Surrogate-model predictions

surrogate r²SCAN+rVV10 run on P4/mmm TiAlN₂(001) [rock salt (100)] on top of Pm3̄n Mo₃Ge(100) finished: work of separation W_sep = 2.91 J m⁻²
surrogate r²SCAN+rVV10 run on Fm-3m YH2(110) on I4/mmm In(101) finished: work of separation W_sep = 1.52 J m⁻²
surrogate r²SCAN+rVV10 run on P-62m Pd2Si(0001) on Pm-3m MgPd(110) finished: work of separation W_sep = 2.71 J m⁻²
surrogate r²SCAN+rVV10 run on P6₃/mmc PtSb(101̄0) on top of P6₃/mmc Nb₂AlC(0001) finished: work of separation W_sep = 3.41 J m⁻²